Machine-learning estimates (not calculations):

Formula; Symmetry; Method; 450 nm reflectance [%]
Au1 Ir1 Sn3 Zr3; Pnnn; ML-r²SCAN; 48.6